Estimated by a model fitted to DFT

Compound, Space group, System, Functional, Remark, Result
alpha-quartz SiO₂, P3₂21, Cᵢ–P_{Si}, ML-predicted HSE06, shallow levels aren't counted, (+1/0) donor level above the valence band 4 eV
α-Al₂O₃, -, Be_{Al}–Be_{Al}, ML-HSE06, shallow levels aren't counted, acceptor ionization energy (0/-1) 1.63 eV